Surrogate-model predictions

Within ML-predicted HSE06, the Re_W-Se_S pair in tungstenite (WS2) (P63/mmc) is found to have a complex binding energy for total charge +1 of -0.11 eV.

Within ML-estimated HSE06, a nearest-neighbor pair of boron on the silicon site and arsenic at a silicon site in silicon is found to have a binding energy for E_F pinned at mid-gap of 0.37 eV.

An In atom occupying a Si site beside C replacing a Si atom in β-Si3N4 was studied in surrogate HSE06, where its neutral complex dissociation energy equals 1.29 eV.

A single C atom replacing In in the first coordination shell of one Ga atom in place of a host In atom in zinc-blende InP was studied in ML-predicted HSE06, where its pair binding energy for a Fermi level at the conduction band's bottom equals 0.01 eV.

Carbon replacing an oxygen atom next to substitutional sodium on the titanium sublattice in antiferrodistortive SrTiO3 was studied in ML-predicted HSE06, where its binding energy of the complex formed via C_O(+6) + Na_Ti(-3) → C_O–Na_Ti(+3) equals 1.71 eV.

Substitutional sulfur on the nitrogen sublattice beside lanthanum substituting for gallium in wurtzite GaN (P63mc) was studied in surrogate HSE06, where its binding energy for E_F pinned at the valence band's top equals -0.29 eV.

Within ML-predicted HSE06, a complex of substitutional In on the Hf site and one Al atom in place of a host Zr atom at nearest-neighbour separation in HfZrO4 (Pc) (an ordered alloy) is found to have a complex binding energy with E_F at the host's own trapped hole's level of 1.08 eV.

The 1NN complex of P on the As sublattice with O at a site normally held by As in c-BAs was studied in estimated HSE06, where its association energy for O_As(0) + P_As(0) → O_As–P_As(0) equals 0.26 eV.